Surrogate-model predictions

| Compound | Symmetry | Case | Functional | Result |
|---|---|---|---|---|
| cubic BN | - | Sn_B-C_i pair | ML-predicted HSE06 | energy released by the reaction Sn_B(+1) + C_i(0) → Sn_B–C_i(+1) 0.83 eV |
| diamond cubic Si | Fd-3m | Nb replacing a Si atom next to an O interstitial | ML-predicted HSE06 | pair binding energy for a Fermi level at the conduction band's bottom 0.28 eV |
| hexagonal La2O3 | - | Na_La-Si_La complex | surrogate HSE06 | binding energy (positive if they attract) (Na_La(-2) + Si_La(+1) → Na_La–Si_La(-1)) 0.47 eV |
| wurtzite AlN | P63mc | one W atom in place of a host Al atom next to a single Cl atom replacing N | ML-estimated HSE06 | defect-pair binding energy for Cl_N(0) + W_Al(-2) → Cl_N–W_Al(-2) 2.4 eV |
| wurtzite GaN | - | C_N substitution next to an extra, interstitial carbon atom | ML-HSE06 | pair binding energy for a Fermi level at the valence band's top 1.9 eV |
| 4H-SiC | - | vacant C site next to Au on the Si sublattice | estimated HSE06 | energy gain upon Au_Si(-1) + v_C(0) → Au_Si–v_C(-1) 3.97 eV |
| θ-Al2O3 | - | Mn on the Al sublattice immediately neighbouring H at an interstitial site | ML-predicted HSE06 | complex binding energy for total charge +2 -0.54 eV |
| m-ZrO2 | - | Ti on Zr's site next to Zn on Zr's site | estimated HSE06 | neutral binding energy 0.35 eV |
| β-Ga2O3 | C2/m | iron at a gallium site paired with a copper interstitial | estimated HSE06 | binding energy evaluated at the host's own trapped hole's level -0.21 eV |
| cubic Sc2O3 | Ia-3 | Ge replacing a Sc atom next to Hf replacing a Sc atom | ML-HSE06 | binding energy of the pair in charge state 0 0.42 eV |
| zinc-blende GaP | - | Ca substituting for Ga immediately neighbouring an extra Li atom between lattice sites | ML-estimated HSE06 | binding energy (positive if they attract) (between neutral defects) 2.77 eV |
| anatase TiO2 | - | Sb replacing a Ti atom next to a vacant Ti site | ML-estimated HSE06 | binding energy (positive if they attract) (between neutral defects) 1.97 eV |